Estimates from a network trained on simulations for materials that may not exist.

Calculations on a Rh3Ni gate on amorphous HfO2, interfacial oxygen 2 nm⁻² with ML-r²SCAN (remark: a learned potential made the glass) yield an unrelaxed work of adhesion of 1.95 J/m².

With ML-r²SCAN, we obtain for Zr on amorphous Al2O3 (remark: a learned potential made the glass) an unrelaxed work of adhesion of 3.53 J/m².

Calculations on a LaPd3 gate on amorphous ZrO2 with ML-r²SCAN (remark: a learned potential made the glass) yield an unrelaxed work of adhesion of 2.38 J/m².

With ML-r²SCAN, we obtain for a NiCu gate on amorphous SiO2 (remark: a learned potential made the glass) an unrelaxed work of adhesion of 0.52 J/m².

Calculations on a crystalline Hf3WN4 gate on amorphous Al2O3 with ML-r²SCAN (remark: a learned potential made the glass) yield an unrelaxed work of adhesion of 1.05 J/m².

With ML-r²SCAN, we obtain for WTa on amorphous SiO2 (remark: a learned potential made the glass) an unrelaxed work of adhesion of 2.37 J/m².

Calculations on crystalline PbTiN2 on amorphous HfO2 with ML-r²SCAN (remark: a learned potential made the glass) yield an unrelaxed work of adhesion of 1.57 J/m².

Calculations on a W3Co gate on amorphous HfO2 with ML-r²SCAN (remark: a learned potential made the glass) yield an unrelaxed work of adhesion of 2.96 J/m².

With ML-r²SCAN, we obtain for a crystalline CdRh gate on amorphous HfO2 (remark: a learned potential made the glass) an unrelaxed work of adhesion of 1.06 J/m².

Calculations on TiAg on amorphous SiO2 with ML-r²SCAN (remark: a learned potential made the glass) yield an unrelaxed work of adhesion of 0.69 J/m².

Calculations on a crystalline Cd3GaN4 gate on amorphous ZrO2 with ML-r²SCAN (remark: a learned potential made the glass) yield an unrelaxed work of adhesion of 1.85 J/m².

With ML-r²SCAN, we obtain for Re3Ba on amorphous ZrO2 (remark: a learned potential made the glass) an unrelaxed work of adhesion of 2.17 J/m².

With ML-r²SCAN, we obtain for a largely disordered HfSr gate on amorphous Al2O3 (remark: a learned potential made the glass) an unrelaxed work of adhesion of 3.56 J/m².

With ML-r²SCAN, we obtain for Fe3Cd on amorphous Al2O3 (remark: a learned potential made the glass) an unrelaxed work of adhesion of 0.65 J/m².

Calculations on a Nb3Ga gate on amorphous ZrO2 with ML-r²SCAN (remark: a learned potential made the glass) yield an unrelaxed work of adhesion of 2.36 J/m².

Calculations on a crystalline Ni3Ti gate on amorphous HfSiO4 with ML-r²SCAN (remark: a learned potential made the glass) yield an unrelaxed work of adhesion of 2.29 J/m².